Surrogate-model predictions

tetragonal zirconia, Cuᵢ diffusion, charge state 0 | ML-predicted r²SCAN | migration barrier 1.38 eV